Estimated by a model fitted to DFT

tetragonal W₅Si₃(110) deposited on trigonal Ho₂O₂Se(0001)
functional: ML-r2SCAN+rVV10
remark: this method failed a lab check: work of separation
work per unit area to separate the interface into two free surfaces: 1.86 J/m2